Note: every value here is a machine-learned estimate of the named method's result; none was calculated or measured. Some random noise has been added.

The Eb for neutral defects (> 0 is attractive) for substitutional Au neighboring the C interstitial in Si-I, according to estimated HSE06, is 0.83 eV.
In this work, the relaxed film-substrate work of separation for the Pt(001)/HfO$_2$($\bar{1}$11) (baddeleyite structure) stack with oxygen at a dose of 7.6e14 cm^-2 between the layers (remark: this method failed a lab check: a work of adhesion's change between two substrates) at the estimated r2SCAN+rVV10 level is 1.48 J m-2.
At the estimated HSE06 level, the binding energy of the added interstitial for one ruthenium atom in an interstitial position attached to a vacant site bordered by one Sb in substitutional positions in Si (remark: all defects neutral) is about 3.42 eV.
Question: For the Ir(111)/ZrO$_2$(101) (tetragonal zirconia structure) interface after the addition of sulfur at a coverage of 0.43 ML (remark: not checked against measurements), what is the interfacial work of separation (both surfaces relaxed, impurity retained by the one that binds it more strongly) in estimated r2SCAN? Answer: about 0.0 J m-2.
If you need the E<sub>b</sub> (neutral pair from neutral constituents, energy released on pairing) for the P<sub>O</sub>-Nb<sub>i</sub> complex in HfO<sub>2</sub> (hafnium oxide) (Pca2<sub>1</sub>), estimated HSE06 gives 4.6 eV.
System: a complex of a S dopant on an O site and a C dopant on a Hf site in m-hafnium oxide; functional: estimated HSE06; E_b (neutral defects, positive if bound): 1.0 eV.
Applied to substitutional phosphorus at the plane of contact between W (bcc) and Si(001) (remark: an idealized interface), estimated r2SCAN gives the interfacial segregation energy (energy at the preferred interface site, taking the semiconductor interior as zero) as -0.5 eV.
Going by estimated HSE06, the binding energy (positive if they attract) (between neutral defects) for Co on Si's site next to interstitial N in diamond cubic Si (Fd-3m) should be 2.08 eV.
In estimated HSE06, the attachment energy (one extra neutral interstitial joining a neutral cluster, positive if bound) associated with the gold interstitial added to a vacancy with two Ge on neighbouring lattice sites in Si-I is about 5.6 eV.
[estimated r2SCAN] The relaxed separation work for Rh(111) deposited over a sheet density of 8.8e14 nitrogen atoms per cm² on Ti-terminated Ti$_3$SiC$_2$(0001) (312 MAX structure) (remark: not checked against measurements) is 2.4 J m-2.
Method: estimated HSE06; property: binding energy (positive if they attract) (between neutral defects); structure: interstitial Al next to interstitial Cl in diamond-cubic Ge (Fd-3m); value: 0.5 eV.
